Calculated results with some random noise added

crystal, space group, case, method, pair binding energy for Lu_Hf′ + Nb_Hf× ⇌ (Lu_Hf-Nb_Hf)′ (isolated defects minus complex) [eV]
monoclinic HfO₂, "P2₁/c, No. 14", complex of a Lu dopant on a Hf site and a Nb dopant on a Hf site, approximate HSE06 hybrid DFT, 0.46